Rough figures, taken from calculations and perturbed at random

{"compound": "monoclinic hafnium dioxide", "system": "C(O)-Nb(Hf) pair", "method": "approximate DFT-HSE06", "binding energy (positive if they attract) (C_O(-2) + Nb_Hf(0) → C_O–Nb_Hf(-2)) [eV]": 0.82}
{"compound": "zinc-blende gallium(III) arsenide", "system": "As(Ga)-O(As) pair", "method": "approximate DFT-HSE06", "binding energy (positive if they attract) (Fermi level at the valence band's top) [eV]": 0.84}
{"compound": "α-aluminium oxide", "system": "Cl(O)-Ge(Al) pair", "method": "approximate DFT-HSE06", "remark": "the host may rearrange around Cl_O(-1)", "binding energy (positive if they attract) (Cl_O(-1) + Ge_Al(-1) → Cl_O–Ge_Al(-2)) [eV]": 1.94}
{"compound": "beta-gallia", "system": "Mg(Ga)-Mg(Ga) pair", "method": "approximate DFT-HSE06", "binding energy (positive if they attract) (Mg_Ga(0) + Mg_Ga(0) → Mg_Ga–Mg_Ga(0)) [eV]": 0.22}